Task: estimate the ML model of a dielectric-dependent hybrid + spin-orbit coupling result for Bi0.5La0.5GaO3/SrSnO3, strained to SrZrO3 (001) (remark: this method failed a lab check).
Answer: hole barrier from the first layer into the second 1.13 eV

Task: estimate the ML model of a dielectric-dependent hybrid + spin-orbit coupling result for β-In0.5Al1.5O3/β-Al1.25In0.25Ga0.5O3, strained to β-Al1.25In0.5Ga0.25O3 (−201) (remark: this method failed a lab check).
Answer: hole barrier from the first layer into the second 0.06 eV

Task: estimate the ML model of a dielectric-dependent hybrid + spin-orbit coupling result for BaTiO3/Sr0.5Ca0.5Sn0.25Ti0.75O3 on K0.5Ag0.5TaO3(001) (remark: this method failed a lab check).
Answer: hole barrier from the first layer into the second 0.42 eV

Task: estimate the ML model of a dielectric-dependent hybrid + spin-orbit coupling result for KTa0.75Nb0.25O3/CaZr0.75Ti0.25O3 on Ba0.5Pb0.5SnO3(001) (remark: this method failed a lab check).
Answer: hole barrier from the first layer into the second 0.38 eV

Task: estimate the ML model of a dielectric-dependent hybrid + spin-orbit coupling result for KSb0.25Nb0.75O3/LaScO3, strained to KTaO3 (001) (remark: this method failed a lab check).
Answer: hole barrier from the first layer into the second -0.21 eV

Task: estimate the ML model of a dielectric-dependent hybrid + spin-orbit coupling result for β-AlGa0.75In0.25O3/β-Ga1.5In0.5O3, strained to β-AlGaO3 (010) (remark: this method failed a lab check).
Answer: hole barrier from the first layer into the second -0.16 eV

Q: What does an ML model of a dielectric-dependent hybrid + spin-orbit coupling give for PbTiO3/PbGe0.75Ti0.25O3, strained to SrHf0.25Ti0.75O3 (001) (remark: this method failed a lab check)?
A: The hole barrier from the first layer into the second is 0.18 eV.

Task: estimate the ML model of a dielectric-dependent hybrid + spin-orbit coupling result for β-Ga1.75Al0.25O3/β-Al1.25In0.25Ga0.5O3, strained to β-Al0.75Ga1.25O3 (001) (remark: this method failed a lab check).
Answer: hole barrier from the first layer into the second 0.18 eV

Q: What does an ML model of a dielectric-dependent hybrid + spin-orbit coupling give for KNbO3/SrHfO3, strained to SrTiO3 (001) (remark: this method failed a lab check)?
A: The hole barrier from the first layer into the second is 0.28 eV.

Task: estimate the ML model of a dielectric-dependent hybrid + spin-orbit coupling result for β-Al0.5Ga1.5O3/β-Al0.75In0.25GaO3 on β-AlGaO3(−201) (remark: this method failed a lab check).
Answer: hole barrier from the first layer into the second -0.15 eV

Q: What does an ML model of a dielectric-dependent hybrid + spin-orbit coupling give for LaSc0.25Ga0.75O3/PbTiO3, strained to PbSnO3 (001) (remark: this method failed a lab check)?
A: The hole barrier from the first layer into the second is -1.12 eV.

Task: estimate the ML model of a dielectric-dependent hybrid + spin-orbit coupling result for β-In0.25Ga1.75O3/β-Al1.5Ga0.5O3 on β-Ga2O3(−201) (remark: this method failed a lab check).
Answer: hole barrier from the first layer into the second 0.50 eV